# Approximate values from a learned model for materials that may not exist (not simulated directly)

Compound & Space group & System & Functional & Remark & Result \\
\hline
Y$_3$Ag$_4$ScS$_8$(10$\bar{1}$4) slab & No. 166 & - & ML-r2SCAN+rVV10 & - & γ$_{surf}$ 0.63 J m-2 \\
As & No. 166 & single tungsten impurity atom & ML-r2SCAN+rVV10 & - & dissolution energy from the elemental solute 2.35 eV \\
body-centered cubic Mo & - & single boron impurity atom & ML-r2SCAN & - & dissolution energy from the elemental solute 0.45 eV \\
La$_2$(HfO$_3$)$_3$ & No. 199 & Zr$_{\mathrm{La}}$ & ML-HSE06 & further charges may be stable & E(-/0) - E$_{VBM}$ 5.15 eV \\
Ba$_2$CaSnTeO$_8$ & No. 6 & - & ML-HSE06 & - & estimated bandgap energy 3.85 eV \\
LuHfScSnSb$_2$O$_{12}$ & No. 102 & - & ML-r2SCAN & - & hole mass 2.01 m0 \\
CdTe (110) covered by TiIr & - & - & ML-r2SCAN & - & interface energy E$_{int}$ 0.83 J m-2 \\
NdCaGe & No. 139 & - & ML-r2SCAN & - & ΔH$_f$ -0.75 eV atom⁻¹ \\
MnCoNiGe & No. 216 & - & ML-r2SCAN & - & plasma frequency 5.90 eV \\
LaScO3/SrSnO3 on BiAl0.25Sc0.75O3(001) & - & - & an ML model of a dielectric-dependent hybrid + SOC & this method failed a lab check & valence band lineup (first layer measured from the second layer) 0.78 eV \\
Nb$_3$N$_2$ & No. 127 & - & ML-r2SCAN & - & average linear thermal expansion coefficient at 300 K 5.7 ×10⁻⁶ K⁻¹ \\
Ag$_3$NbO$_4$ & No. 13 & - & ML-r2SCAN & - & rigidity modulus 16.2 GPa \\
ZnO (000$\bar{1}$) covered by ZrNi$_3$ & - & - & ML-r2SCAN with HSE06 band edges & this method failed a lab check & Schottky barrier height for electrons 0.14 eV \\
c-BN (001) covered by PdSn$_3$ & - & - & ML-r2SCAN with HSE06 band edges & this method failed a lab check & Schottky barrier height for electrons 3.29 eV \\
Pr2NbO4(AsO4) & I-4m2 & As vacancy & ML-HSE06 & further charges may be stable; 4f levels left out & E(0/+) - E$_{VBM}$ 2.58 eV \\
Gd$_{26}$Pt$_{21}$Cu$_5$Sn$_{26}$ & No. 146 & - & ML-r2SCAN & - & rigidity modulus 44.9 GPa \\
Li4La9Y3Se16 & P-62m & - & ML-r2SCAN & - & bulk elastic modulus 61 GPa \\
Pt (111) (Fm$\bar{3}$m)/Bi$_2$TeO$_6$ (110) (Cmce) junction & - & - & ML-r2SCAN+rVV10 & this method failed a lab check & work of separation W$_{sep}$ 1.47 J m-2 \\
Eu$_3$Ir$_2$H$_{12}$ & No. 189 & - & ML-r2SCAN & - & isotopically pure average lattice thermal conductivity at 300 K (r2SCAN, BTE) 3.5 W m⁻¹ K⁻¹ \\
YNiSb & F-43m & (100) surface, from the bulk band edges & ML-r2SCAN & - & ionization potential 3.64 eV \\
bilayer Nb3MnTe6 & - & - & ML-r2SCAN+rVV10 & this method failed a lab check & ideal work of separation 0.363 J m-2 \\
Na$_3$PtSc$_2$Sn$_3$(10$\bar{1}$1) slab & No. 189 & - & ML-r2SCAN & - & γ$_{surf}$ 0.68 J m-2 \\
SrCaZr$_2$O$_6$ & No. 26 & Zr$_{\mathrm{Sr}}$ & ML-r2SCAN with HSE06 band edges & further charges may be stable & E(-/0) - E$_{VBM}$ 5.17 eV \\
ScMnGeO$_5$ & No. 62 & - & ML-r2SCAN+U & - & conduction-band effective mass 3.3 m0 \\